Surrogate-model predictions

We ran ML-predicted DFT-HSE06 on the B-Na pair (B_Cd–Na_Cd) in CdTe and found that its binding energy of the complex for p-type limit, E_F = E_v (positive = bound) is 0.46 eV.
When the P-Sn pair (P_O–Sn_Hf) in monoclinic HfO2 [P21/c] is calculated with ML-DFT-HSE06, the binding energy of the complex for neutral defects (positive = bound) is 0.69 eV.
When Si on O's site next to interstitial F in InGaZnO4 [P2/m] (an ordered alloy) is calculated with estimated DFT-HSE06, the binding energy of the complex for Si_O[+4] + F_i[-1] -> (Si_O-F_i)[+3] (positive = bound) is 2.37 eV.
When the Sn-Ti pair (Sn_Al–Ti_Al) in alpha-Al2O3 is calculated with estimated DFT-HSE06, the binding energy of the complex for n-type limit, E_F = E_c (positive = bound) is -0.02 eV.
When the Se-Cr pair (Se_Si–Cr_i) in Si is calculated with ML-predicted DFT-HSE06 (remark: shallow levels aren't counted), the (+1/0) charge transition level above the VBM is 1.03 eV.
We ran ML-DFT-HSE06 on Sb on Ge's site next to vanadium (V, which isn't a vacancy) on Ge's site in diamond-cubic Ge [Fd-3m] and found that its binding energy of the complex for Sb_Ge[+1] + vanadium_Ge[-1] -> (Sb_Ge-vanadium_Ge)[0] (positive = bound) is 0.65 eV.
When W on B's site next to interstitial O in cubic BAs [F-43m] is calculated with estimated DFT-HSE06, the binding energy of the complex for W_B[+3] + O_i[0] -> (W_B-O_i)[+3] (positive = bound) is 0.22 eV.
When I migration by the vacancy mechanism in SiC [P63mc] (4H, on C's site, paired with a vacancy of C, charge +3) is calculated with ML-DFT-HSE06, the migration barrier is 5.64 eV.
When the Sc-Y pair (Sc_Si–Y_Si) in quartz (SiO2) [P3221] is calculated with ML-DFT-HSE06, the binding energy of the complex for n-type limit, E_F = E_c (positive = bound) is -1 eV.
When the Ba-H pair (Ba_Zr–H_i) in m-ZrO2 is calculated with ML-estimated DFT-HSE06 (remark: shallow levels aren't counted), the (+1/-1) charge transition level above the VBM is 1.44 eV.
We ran ML-estimated DFT-HSE06 on the W-H pair (W_Sc–H_i) in cubic Sc2O3 [Ia-3] (remark: shallow levels aren't counted) and found that its (0/-1) charge transition level above the VBM is 4.93 eV.
We ran ML-predicted DFT-HSE06 on the K-Be pair (K_Si–Be_i) in HfSiO4 [I41/amd] (remark: shallow levels aren't counted) and found that its (+1/0) charge transition level above the VBM is 1.8 eV.
When a sulfur-for-oxygen substitution next to a boron-for-zinc substitution in zinc oxide (ZnO) is calculated with ML-DFT-HSE06, the binding energy of the complex for B_Zn[+1] + S_O[0] -> (B_Zn-S_O)[+1] (positive = bound) is 0.39 eV.
When the Re-vacancy pair (Re_Be–Vac_O) in wurtzite BeO [P63mc] is calculated with ML-DFT-HSE06 (remark: shallow levels aren't counted), the (+3/+2) charge transition level above the VBM is 2.02 eV.
When diffusion of Zn-site Fe via Zn vacancies in ZnSe (1+ charge state) is calculated with ML-estimated DFT-r2SCAN, the migration barrier is 1.62 eV.
When the vacancy-Fe pair (Vac_N–Fe_i) in beta-Si3N4 is calculated with surrogate DFT-HSE06 (remark: shallow levels aren't counted), the (+2/+1) charge transition level below the CBM is 4.67 eV.
We ran estimated DFT-HSE06 on Si on La's site next to W on La's site in hexagonal La2O3 [P-3m1] and found that its binding energy of the complex for Si_La[+1] + W_La[-1] -> (Si_La-W_La)[0] (positive = bound) is 0.64 eV.
When Zr diffusing interstitially in cuprite Cu2O [Pn-3m] (4+ charge state) is calculated with ML-predicted DFT-HSE06, the migration barrier is 1.02 eV.
When the Si-Co pair (Si_N–Co_i) in cubic BN is calculated with estimated DFT-HSE06, the binding energy of the complex for Si_N[0] + Co_i[+1] -> (Si_N-Co_i)[+1] (positive = bound) is 2.3 eV.
We ran ML-DFT-HSE06 on Ba migration by the interstitial mechanism in Ga2O3 [C2/m] (β-phase, charge +2) and found that its migration barrier is 1.03 eV.
We ran ML-estimated DFT-r2SCAN on Au diffusing interstitially in rutile TiO2 [P42/mnm] (1- charge state) and found that its migration barrier is 1.23 eV.
When La on Ga's site next to interstitial vanadium (V, which isn't a vacancy) in zinc-blende GaAs [F-43m] is calculated with estimated DFT-HSE06, the binding energy of the complex for E_F = E_v + E_g/2 (positive = bound) is 0.29 eV.
We ran ML-estimated DFT-HSE06 on C on N's site next to Ca on Ga's site in wurtzite GaN [P63mc] (remark: shallow levels aren't counted) and found that its (0/-1) charge transition level above the VBM is 0.84 eV.
When the vacancy-Li pair (Vac_C–Li_i) in diamond (C) is calculated with ML-predicted DFT-HSE06, the binding energy of the complex for Vac_C[-2] + Li_i[0] -> (Vac_C-Li_i)[-2] (positive = bound) is 6.71 eV.